Machine-learning estimates, not calculations

At the surrogate HSE06 level, a Ba_In substitution next to a Be_In substitution in crystalline InGaZnO4, with Ga and Zn ordered in rows shows a binding energy (positive if they attract) (Ba_In(+1) + Be_In(+1) → Ba_In–Be_In(+2)) of 1.05 eV.
At the ML-predicted r2SCAN level, the +1 state of In(C) diffusing via V(C) in SiC (space group F-43m) (3C) shows a long-range migration barrier of 6.89 eV.
At the surrogate HSE06 level, one Al atom in place of a host Ga atom next to C on the Ga sublattice in beta-Ga2O3 (space group C2/m) (remark: shallow levels aren't counted) shows a distance of the +2/+1 level below the conduction band of 3.74 eV.
At the ML-predicted HSE06 level, the first-neighbour pair formed by the Mg_Al substitutional defect and Sc at a site normally held by Al in sapphire (Al2O3) shows a fixed-charge binding energy for Mg_Al(0) + Sc_Al(0) → Mg_Al–Sc_Al(0) of 0.24 eV.
At the surrogate HSE06 level, a complex of substitutional F on the O sublattice and interstitial Cu in HfO2 (space group Pca21) shows a binding energy (positive if they attract) (F_O(-1) + Cu_i(-1) → F_O–Cu_i(-2)) of 1.07 eV.
At the surrogate HSE06 level, C at an interstitial site and an empty Be lattice site on neighbouring sites in wurtzite BeO (remark: shallow levels aren't counted) shows a -1/-2 ionization level above the VBM of 6.34 eV.
At the surrogate HSE06 level, substitutional Lu on the Ga site directly beside Na substituting for Ga in zinc-blende GaAs (space group F-43m) (remark: shallow levels aren't counted) shows a ε(-1/-2) − E_V of 0.36 eV.
At the ML-predicted HSE06 level, interstitial Cl next to interstitial F in silicon (remark: shallow levels aren't counted) shows an energy of the +2/0 transition above the valence band top of 0.22 eV.
According to estimated HSE06, O on P's site next to interstitial P in zinc-blende GaP (remark: shallow levels aren't counted) has a transition level for 0/-1 relative to the VBM of 1.91 eV.
At the ML-predicted r2SCAN level, the +2 state of Nb atom at an interstitial site in SiO2 (space group P3221) (α-quartz) shows a rate-limiting migration barrier of 0.85 eV.
According to ML-estimated r2SCAN, Fe_int, q = +3 in wurtzite GaN has a migration enthalpy of 1.47 eV.
At the ML-predicted HSE06 level, B at a site normally held by Mg with S substituting for O as its nearest neighbour in MgO (space group Fm-3m) (remark: shallow levels aren't counted) shows a distance of the 0/-1 level below the conduction band of 0.55 eV.
According to estimated r2SCAN, K_Nb–V_Nb pair in bcc Nb has a migration barrier of 1.34 eV.
At the estimated HSE06 level, the nearest-neighbour pair of Ag substituting for Zr and an extra N atom between lattice sites in monoclinic ZrO2 (space group P21/c) (remark: shallow levels aren't counted) shows a position of the -1/-2 level above the VBM of 2.78 eV.
According to ML-estimated HSE06, Be substituting for Si next to Sr substituting for Si in β-Si3N4 (remark: shallow levels aren't counted) has a -2/-3 thermodynamic level below the CBM of 2.96 eV.
At the ML-predicted r2SCAN level, interstitially diffusing Cr in charge state +3 in bulk hexagonal BN shows an activation energy for migration of 0.79 eV.
According to surrogate HSE06, substitutional La on the Al site immediately neighbouring a single As atom replacing N in wurtzite AlN has a binding energy (positive if they attract) (As_N(+3) + La_Al(+1) → As_N–La_Al(+4)) of 1.14 eV.
At the ML-predicted HSE06 hybrid DFT level, a defect pair of an aluminum substitutional and a vanadium interstitial defect in Ge (remark: shallow levels aren't counted) shows an ε(0/1+) − Ev of 0.53 eV.
At the surrogate HSE06 level, Zn on W's site next to interstitial O in bulk 2H-WS2 shows a reaction energy gain for Zn_W(-1) + O_i(0) → Zn_W–O_i(-1) of 0.48 eV.
At the ML-predicted HSE06 level, a nearest-neighbor pair of a Co_i interstitial and Ti in place of one Zr atom in HfZrO4 (space group Pc) (an ordered alloy) (remark: shallow levels aren't counted) shows a location of ε(-2/-3) above the valence band edge of 5.33 eV.
At the ML-HSE06 level, the H_i-K_i pair in hexagonal La2O3 (space group P-3m1) shows a pair binding energy for a Fermi level at mid-gap of 0.05 eV.
According to ML-HSE06, Nb at a site normally held by Mo and substitutional F on the S site side by side in bulk 2H-MoS2 has a binding energy (positive if they attract) (Fermi level at the valence band's top) of 0.79 eV.
At the surrogate r2SCAN level, the 0 state of Te_O bound to a nearest-neighbour O vacancy in SnO (space group P4/nmm) (tetragonal) shows an energy barrier for diffusion (excluding formation) of 2.4 eV.
At the estimated r2SCAN level, N migration by the interstitial mechanism in Cu2O (space group Pn-3m) (cuprite, charge -1) shows an energy barrier for diffusion (excluding formation) of 0.95 eV.
At the ML-HSE06 level, a complex of niobium substituting for zinc and a zinc vacancy in zinc-blende ZnSe shows a neutral complex dissociation energy of 1.89 eV.
According to ML-r2SCAN, Se atom at an interstitial site in the 0 charge state in TiO2 (rutile) has a kinetic barrier to long-range diffusion of 1.07 eV.
At the surrogate HSE06 level, a complex of a single Ti atom replacing Si and B on the Si sublattice at nearest-neighbour separation in sinoite (Si2N2O) (remark: shallow levels aren't counted) shows a ε(-1/-2) measured down from the conduction band edge of 1.49 eV.
According to ML-HSE06, W on the Zn sublattice adjacent to a single Ti atom replacing Zn in zinc-blende ZnTe has a stabilization energy of the pair in Ti_Zn(+1) + W_Zn(+1) → Ti_Zn–W_Zn(+2) of 0.02 eV.
According to estimated HSE06, Ge on B's site next to Re on B's site in cubic BAs has a binding energy (positive if they attract) (between neutral defects) of 0.13 eV.
At the estimated HSE06 level, the Ga_As-K_Ga pair in In0.5Ga0.5As, with In and Ga in alternate (001) planes (the real alloy is mostly random) (remark: shallow levels aren't counted) shows a 0/-1 ionization level above the VBM of 0.41 eV.
According to ML-HSE06, the 1NN complex of an interstitial N atom with a vacancy left by a missing O atom in tetragonal SrTiO3 has an energy released by the reaction v_O(+2) + N_i(+3) → v_O–N_i(+5) of 0.33 eV.
According to ML-HSE06, an interstitial Cr atom paired with the Ga_W substitutional defect at nearest-neighbour distance in 2H-WSe2 (space group P63/mmc) has a complex binding energy, Ga_W(-2) + Cr_i(+2) → Ga_W–Cr_i(0) of 2.04 eV.